Properties predicted by machine learning for possibly hypothetical materials (not first-principles results)

When amorphous SiSe is calculated with ML-r²SCAN+D3 (remark: a learned potential made the glass), the form. energy is -0.29 eV/atom.
We ran ML-r²SCAN+D3 on amorphous Ga-Te-S-Si (30 at.% Te, 12 at.% S and 7 at.% Si, balance Ga) (remark: a learned potential made the glass) and found that its form. energy is -0.28 eV/atom.
We ran ML-r²SCAN+D3 on amorphous Se-As-Ge (21 at.% As and 10 at.% Ge, balance Se) (remark: a learned potential made the glass) and found that its form. energy is -0.06 eV/atom.
We ran ML-r²SCAN+D3 on amorphous S-As-Sb (31 at.% As and 12 at.% Sb, balance S) (remark: a learned potential made the glass) and found that its form. energy is -0.10 eV/atom.
When amorphous Si61Ta28Al11 oxynitride with 11% N is calculated with ML-r2SCAN (remark: a learned potential made the glass), the form. energy is -2.68 eV/atom.
When amorphous Si-Ti-Al-O (cation ratio Si:Ti:Al = 79:14:7) is calculated with ML-r2SCAN (remark: a learned potential made the glass), the form. energy is -2.96 eV/atom.
When amorphous Te-S-Sn-Si-Se (26 at.% S, 14 at.% Sn, 10 at.% Si and 3 at.% Se, balance Te) is calculated with ML-r²SCAN+D3 (remark: a learned potential made the glass), the form. energy is -0.21 eV/atom.
When amorphous Te14Ge10S76 is calculated with ML-r²SCAN+D3 (remark: a learned potential made the glass), the form. energy is -0.02 eV/atom.
When amorphous lanthanum silicon yttrium titanium oxide (La₀.₄₅Si₀.₃₁Y₀.₁₂Ti₀.₁₂O₁.₇₁₅) is calculated with ML-r2SCAN (remark: a learned potential made the glass), the form. energy is -3.46 eV/atom.
We ran ML-r2SCAN on amorphous Si₂₆.₄Sc₉.₃O₅₉.₉N₄.₅ (remark: a learned potential made the glass) and found that its form. energy is -2.93 eV/atom.
When amorphous Sb-Te-Ga-Se-Si (23 at.% Te, 12 at.% Ga, 11 at.% Se and 10 at.% Si, balance Sb) is calculated with ML-r²SCAN+D3 (remark: a learned potential made the glass), the form. energy is -0.07 eV/atom.
When amorphous Se-Ge-Te-Sb-Si (26 at.% Ge, 15 at.% Te, 11 at.% Sb and 9 at.% Si, balance Se) is calculated with ML-r²SCAN+D3 (remark: a learned potential made the glass), the form. energy is -0.12 eV/atom.